Estimates, from a fitted model

ML-estimated energy gap [eV]
AgGa₂AsO₂ 1.25
HoFe₀.₄₃Cr₀.₅₇O₃ [Pnma, no. 62] 1.97
Ag₀.₉₉Na₀.₀₁F 2.87
CaYAgSe₃ 2.19
As₁.₉₄P₀.₀₆S₃ 2.53
YbTlS₂ 1.73
Zn₂TeP₂ 1.53
SnSe₀.₅₁S₁.₄₉ 1.82